# ML estimates for materials that may not exist (not first-principles results)

| Formula | Symmetry | Theory | Speed of sound (longitudinal) [km/s] |
|---|---|---|---|
| Ni5Mo7O26 | P-1 | ML-r²SCAN+U | 5.5 |